Rough figures, taken from calculations and perturbed at random.

Approximate r²SCAN 3D migration energy barrier Em for Al hopping between interstitial positions in GaP (gallium phosphide) (No. 216, zinc-blende, charge state +1): 1.58 eV.
The table lists the approximate r²SCAN highest saddle-point energy for solute jumps for vacancy-mediated Mn diffusion on the Nb sublattice in Nb (No. 229, bcc) as 0.98 eV.
The approximate r²SCAN with HSE06 band edges data give the φBp for largely disordered AlPd on amorphous Al2O3 with 7 O/nm² between them (remark: a learned potential made the glass; doubtful) as 4.15 eV.
For the φBp of crystalline NiPt on amorphous ZrO2 (remark: a learned potential made the glass; doubtful), approximate r²SCAN with HSE06 band edges yields about 2.7 eV.
For substitutional P on Ge or Si sites at the Si0.5Ge0.5/Si(111) interface (1.95×10¹⁴ per cm²) (remark: the alloy is an ordered stand-in), the energy at the Ge site in bulk Si0.5Ge0.5 relative to the main interface site expected from approximate HSE is about 0.13 eV.
What does approximate PBE0 give for the binding energy Eb (N_O′ + Ti_Hf^× -> (N_O–Ti_Hf)′, positive = bound) of O-site N paired with Hf-site Ti in monoclinic HfO2 (No. 14)? 0.10 eV.
At the approximate r²SCAN level, the ΔE relative to the closest pair (lowest found, q = +3, d = 4.03 Å) for Si on In's site next to a vacancy of O in bixbyite In2O3 (Ia-3) is 1.57 eV.
Applied to Zr on Y's site next to Zr on Y's site in cubic Y2O3 (Ia-3), approximate r²SCAN gives the ΔE relative to the closest pair (lowest found, q = +2, d = 5.31 Å) as -0.03 eV.
The entry for Ti-site Al paired with Ti-site Y in anatase (TiO2) records the approximate HSE Ec − ε(0/2-) as about 2.1 eV.
Applied to the Ga0.5625Al0.4375N/Ga0.6875Al0.3125N heterojunction, strained to GaN (0001) (remark: this method failed a lab check: barrier for holes), approximate HSE06 + spin-orbit coupling gives the valence-band edge of Al0.4375Ga0.5625N above that of Al0.3125Ga0.6875N as about -0.2 eV.
The table lists the approximate r²SCAN metastable ε(1+/0) − Ev for O-site N paired with Al-site Zn in α-Al2O3 as about 0.85 eV.
Property: migration barrier ΔEm in all three dimensions (upper limit); system: vacancy-mediated N diffusion on the O sublattice in HfSiO4 (No. 141, zircon-type, charge state +1) (remark: In r2SCAN a form with the empty site further from the guest, or the host further rearranged, lies up to 0.4 eV below the lowest compact form); approximate r²SCAN value: 2.53 eV.
Here the binding energy Eb (O_N^• + H_i′ -> (O_N–H_i)^×, positive = bound) for N-site O paired with H at an interstitial site in β-Si3N4 (remark: the host may rearrange around O_N–H_i(0)) is given by approximate HSE as 2.84 eV.
